A fitted model's guesses for materials that may not exist (not calculations).

With ML-r²SCAN+rVV10, we obtain for Nb–As–Se glass (14 at.% Nb, 6 at.% As and 80 at.% Se) (remark: a learned potential made the glass) a Young modulus of 17 GPa. Calculations on InAs/ZnSe0.6875Te0.3125 on AlAs0.5P0.5(110) with ML-HSE06 with spin–orbit coupling (remark: this method failed a lab check) yield a ΔE_v (InAs relative to ZnSe₀.₆₈₇₅Te₀.₃₁₂₅) of 0.8 eV. Calculations on a hexagonal BN(0001)/ZrGeTe₄(010) heterostructure with ML-r²SCAN+rVV10 with HSE06 band edges yield a ΔE_v (BN relative to ZrGeTe₄) of -2.0 eV. Calculations on the Y-Co-Sn compound YCoSn (P6̄2m) with ML-r2SCAN meta-GGA yield a bulk modulus B of 88 GPa. With ML-RPBE, we obtain for a SrSi₈As₃(111) slab (C2/m) an energy of nitrogen adsorption with the revised Perdew–Burke–Ernzerhof (RPBE) functional of -0.4 eV. Calculations on interstitial H in ZnBe4O5 (I-4) with an ML model of the study of a defect (r²SCAN, against HSE06's band edges) (remark: further charges may be stable) yield a defect formation energy for a midgap Fermi level, minimized over the allowed atomic chemical potentials of 2.5 eV. Calculations on Cu(111)/brookite-type TiO₂(001) with ML-r²SCAN+rVV10 with HSE06 band edges yield a Schottky barrier height for electrons of 0.5 eV. Calculations on the (010) surface of Na₄Sr₂SnP₄ (sodium strontium tin phosphide) (Cc) with ML-r2SCAN meta-GGA yield an E_vac − E_VBM of 2.8 eV. With ML-r2SCAN meta-GGA, we obtain for a CeZr₂TiSi₆Se₂(001) slab (Amm2) an E_surf of 0.2 J m-2. Calculations on InCrWO₆ (indium chromium tungsten oxide) (I4₁22) with ML-r²SCAN+U (remark: without LO-TO splitting) yield an ω_max(Γ) of 873 1/cm. Calculations on WN(101̄0) on a Ba₂OTe(001) substrate with ML-r²SCAN+rVV10 with HSE06 band edges (remark: this method failed a lab check) yield a Schottky barrier height for electrons of 1.8 eV. Calculations on the interface of InAlP (56.25% In) with InAs, (001) orientation, at the in-plane lattice constant of InP with ML-HSE06 with spin–orbit coupling (remark: this method failed a lab check) yield a ΔE_c (InAs relative to In₀.₅₆₂₅Al₀.₄₃₇₅P) of -0.9 eV. With ML-HSE06 hybrid DFT, we obtain for the (201̄) surface of Ag₂VO₂(AsO₄) (C2/m) (from the bulk band edges) an E_vac − E_VBM of 7.7 eV. Calculations on a CdCN₂(011̄2)/CaMg₂As₂(101̄1) heterostructure with ML-r²SCAN+rVV10 with HSE06 band edges yield a ΔE_v (CdCN₂ relative to CaMg₂As₂) of -1.6 eV. Calculations on La₂PdScO₆ (lanthanum palladium scandium oxide) (P2₁/c) with ML-r2SCAN meta-GGA yield a bulk modulus B of 160 GPa. Calculations on the amorphous P₀.₈In₀.₂O₂.₃/ML MoSe₂ heterojunction with ML-r²SCAN with hybrid band edges (remark: a learned potential made the glass; this method failed a lab check) yield a conduction band offset (P₀.₈In₀.₂O₂.₃ relative to MoSe₂) of 1.4 eV.